# Predictions of a model fitted to DFT (not simulated directly)

ML-r²SCAN+rVV10 and r²SCAN gives Al$_{4}$(P$_{2}$S$_{6}$)$_{3}$ [No. 5] a Frohlich coupling strength for holes of 1.24.

ML-r²SCAN shifted to the HSE06 gap gives Al$_{6}$Ge$_{5}$ [No. 167] a birefringence at a wavelength of 589 nm of 1.05.

ML-r2SCAN meta-GGA gives Si$_{3}$CO$_{6}$F$_{4}$ [No. 2] a vibrational Helmholtz energy A$_{vib}$ at 50 K of 100.9 meV per atom.

ML-r2SCAN meta-GGA predicts that Sr$_{2}$CaPd$_{8}$Pt [No. 166] has a minimum Drude plasma frequency over polarization directions of 2.22 eV.

ML-r²SCAN+rVV10 predicts that Si$_{5}$Se$_{2}$S$_{8}$ [No. 72] has a density of 2.32 g/cm3.

ML-r2SCAN meta-GGA gives Ni$_{12}$IrGe$_{3}$ [No. 123] an ε″ (interband, 1.25 eV) of 55.6.

ML-r2SCAN meta-GGA gives the (110) face of RbNbO$_{3}$ [No. 62] a predicted surface band gap of 2.92 eV.

ML-r²SCAN and r²SCAN+rVV10 gives BaCaSe$_{2}$ [No. 166] a birefringence magnitude of 0.018.

ML-r2SCAN meta-GGA predicts that Ho$_{9}$Er$_{6}$As$_{10}$S$_{5}$ [No. 194] has an imaginary relative permittivity (2nk) at 633 nm of 4.5.

ML-r2SCAN meta-GGA predicts that Ti$_{2}$MnCo [No. 225] has a reflectance (λ = 550 nm) of 57.9 %.

ML-r2SCAN meta-GGA predicts that Sc$_{3}$Ni$_{5}$B$_{2}$ [No. 127] has a density of 6.10 g/cm3.

ML-r2SCAN meta-GGA predicts that Cu$_{12}$Ga$_{3}$Zr [No. 123] has a reflectance (λ = 550 nm) of 62.8 %.

ML-r²SCAN+rVV10 predicts that the PdSb$_{2}$(100)/cubic C(111) interface, coincidence cell 2 has a shortest interfacial contact distance of 2.20 angstrom.

ML-r²SCAN+rVV10 gives I3Cl [Cmc21] an electron effective mass along c of 1.54 mₑ.

ML-r²SCAN+rVV10 gives Hg$_{3}$Pd$_{2}$S$_{6}$ [No. 139] a stiffness matrix element C$_{66}$ of 27.9 GPa.

ML-HSE06 hybrid DFT gives Cs2BaBr4 [C2/m] a predicted SOC-corrected minimum direct gap of 5.21 eV.